compound & method & remark & estimated gap without tail states [eV] \\
\hline
non-crystalline Se-Sb (6 at.% Sb, balance Se) & ML-HSE06 & a learned potential made the glass & 2.01 \\
amorphous Ge12Sb9Se79 & ML-HSE06 & a learned potential made the glass & 2.06 \\